ML estimates for known or invented materials:

With an ML model of the bands' velocities (r2SCAN, with PBEsol's spin-orbit correction), we obtain for hexagonal In5Zr3YN9 in P6/mmm, #191 an intraband plasma energy at the r2SCAN level of 2.95 eV.